1. Hf₃Si₅ (Ibam): ML-r2SCAN, quasi-harmonic to first order mean linear thermal expansion coefficient at 300 K from r2SCAN 9 ppm/K
2. PbHfO₃/PbZrO₃ interface on a (001) CaZrO₃ substrate: an ML model of a dielectric-dependent hybrid + SOC (remark: this method failed a lab check) band offset VBM(PbHfO₃) − VBM(PbZrO₃) 0.0 eV
3. Mn₃Cr₁₀Co₂Te₂₀ (Fd3̄m): ML-r2SCAN+rVV10 predicted E_gap 0.0 eV
4. LiZrCu₃Se₂S₂ (P4̄3m): ML-r2SCAN and HSE06 electronic dielectric constant 5.6
5. Tl₃FeCoBi₅O₁₅ (P1): ML-DFT (r2SCAN) hole effective mass 4 m_0
6. AgLa₂Si₃ (Fddd): ML-DFT (r2SCAN) plasma energy 1.9 eV
7. GdZnPO (R3̄m): ML-DFT (r2SCAN) electronic dielectric constant 8
8. BaCu₂GeSe₄ (P3₁21), aluminum substituting for germanium (Al_Ge): ML-r2SCAN+rVV10 with HSE06 band edges (remark: further charges may be stable) acceptor level (−1/0) above Ev 0.1 eV
9. Zr₃TiNbCrSi₉ (P3m1): ML-DFT (r2SCAN) bulk resistivity at room temperature 47 uOhm cm
10. amorphous Al₀.₇B₀.₃O₀.₅₆N₀.₆₃: ML-r2SCAN+rVV10 (remark: a learned potential made the glass) Young's modulus of elasticity 176 GPa
11. amorphous (SiO₂)₀.₄₆₃(B₂O₃)₀.₂₂(CaO)₀.₃₁₇: ML-r2SCAN+rVV10 (remark: a learned potential made the glass) ρ 2.5 g/cm^3
12. CaBe₂S₃ (Cc), nitrogen substituting for sulfur (N_S): an ML model of the study of a defect (r2SCAN, against HSE06's band edges) (remark: further charges may be stable) defect formation enthalpy at mid-gap EF under the growth conditions most favourable to the defect 1.5 eV